Estimates for ideal, clean interfaces

Task: estimate the ML-predicted r²SCAN+rVV10 result for P63/mmc PtSn(10-10) on Pm-3m RuAl(100).
Answer: interface separation energy 3.35 J m⁻²

Q: What does ML-predicted r²SCAN+rVV10 give for niobium arsenide (001) deposited on Pd3Te2 (010)?
A: The interface separation energy is 3.1 J m⁻².

Q: What does ML-predicted r²SCAN+rVV10 give for Sr(001) on NaTaO3(001) (orthorhombic perovskite structure) (remark: this method failed a lab check: a work of adhesion's change between two substrates)?
A: The work of interfacial separation per unit area is 1.12 J m⁻².

Task: estimate the ML-predicted r²SCAN+rVV10 result for cuprite-type cuprous oxide (111) with a cadmium (0001) overlayer (remark: this method failed a lab check: a work of adhesion's change between two substrates).
Answer: work of interfacial separation per unit area 1.23 J m⁻²

Q: What does ML-predicted r²SCAN+rVV10 give for erbium (10-10) deposited on cubic zinc sulfide (110) (remark: this method failed a lab check: work of separation)?
A: The interface separation energy is 2.04 J m⁻².

Task: estimate the ML-predicted r²SCAN+rVV10 result for Pm-3m HoRh(111) on P63/mmc Ta2GaC(0001).
Answer: interface separation energy 4.21 J m⁻²

Task: estimate the ML-predicted r²SCAN+rVV10 result for lead sulfide (111) deposited on cesium tellurium chloride (110).
Answer: interface separation energy 0.23 J m⁻²

Q: What does ML-predicted r²SCAN+rVV10 give for SrCaGe (100) deposited on boron arsenide (100)?
A: The interface separation energy is 1.51 J m⁻².